Estimates for ideal, clean interfaces

TlInS2(0001)/CdTe(110) interface
functional: ML-estimated r²SCAN+rVV10
separation work: 0.34 J m⁻²

InTaO4(110)/trigonal SiO2(10-10) interface
functional: ML-estimated r²SCAN+rVV10
separation work: 2.55 J m⁻²

Cu(111)/VRh3(100) interface
functional: ML-estimated r²SCAN+rVV10
separation work: 4.05 J m⁻²

Ba3V2O8(0001)/CaSc2O4(001) interface
functional: ML-estimated r²SCAN+rVV10
separation work: 0.79 J m⁻²

NbSi2(10-10)/WN(10-10) interface
functional: ML-estimated r²SCAN+rVV10
separation work: 2.27 J m⁻²

Ta2N(10-10)/4H SiC(11-20) interface
functional: ML-estimated r²SCAN+rVV10
remark: this method failed a lab check: work of separation
separation work: 3.89 J m⁻²

Fm-3m HfN(100) on Fm-3m CaTe(100)
functional: ML-estimated r²SCAN+rVV10
remark: this method failed a lab check: work of separation
separation work: 0.72 J m⁻²

Mo2B(001)/β-W(100) interface
functional: ML-estimated r²SCAN+rVV10
separation work: 6.37 J m⁻²

Ti2InN(0001)/VRh3(110) interface
functional: ML-estimated r²SCAN+rVV10
separation work: 5.53 J m⁻²

NaI(100)/PrBr3(11-20) interface
functional: ML-estimated r²SCAN+rVV10
separation work: 0.15 J m⁻²

Cmcm TiSi2(010) on I4/mcm Fe2B(001)
functional: ML-estimated r²SCAN+rVV10
separation work: 4.93 J m⁻²

Os(10-10)/Ir(111) interface
functional: ML-estimated r²SCAN+rVV10
separation work: 5.8 J m⁻²

Cr3C2(101)/AuSn(10-10) interface
functional: ML-estimated r²SCAN+rVV10
separation work: 2.21 J m⁻²

InSb(110)/CaTe(100) interface
functional: ML-estimated r²SCAN+rVV10
separation work: 0.39 J m⁻²

NiSb2(010)/β-W(100) interface
functional: ML-estimated r²SCAN+rVV10
separation work: 3.15 J m⁻²

Pnma BaBr2(001) on C2/c SnNb2O6(001)
functional: ML-estimated r²SCAN+rVV10
separation work: 0.6 J m⁻²

DyH2(110)/Nb5Ge3(110) interface
functional: ML-estimated r²SCAN+rVV10
separation work: 2.33 J m⁻²

CaTi2O4(001)/AgI(110) interface
functional: ML-estimated r²SCAN+rVV10
remark: this method failed a lab check: work of separation
separation work: 0.83 J m⁻²

cubic NbN(100)/InAs(110) interface
functional: ML-estimated r²SCAN+rVV10
remark: this method failed a lab check: work of separation
separation work: 1 J m⁻²

TbMg(110)/LuRh2(110) interface
functional: ML-estimated r²SCAN+rVV10
separation work: 3.4 J m⁻²

InBi(102)/IrGe(001) interface
functional: ML-estimated r²SCAN+rVV10
separation work: 1.68 J m⁻²

TiAl3(101)/NbRuSb(110) interface
functional: ML-estimated r²SCAN+rVV10
remark: this method failed a lab check: work of separation
separation work: 2.95 J m⁻²

TaC(100)/V3Si(100) interface
functional: ML-estimated r²SCAN+rVV10
separation work: 2.99 J m⁻²

Al(100)/CoGa3(100) interface
functional: ML-estimated r²SCAN+rVV10
separation work: 2.45 J m⁻²